Estimates, from a fitted model

ML-estimated bandgap [eV]:
Na2Cd(SiSe3)2: 2.7
Be0.22Zn0.78O: 3.9
KTlSe2: 1.7
Sm4Mn3Cu6Sn5S22: 1.3
V4In1.5Sc0.5O13: 2.7
SrSm2Al4O10: 6.0
Eu3Ag2Ge2S5.6Se2.4: 2.2
Mo0.95W0.05N2: 1.4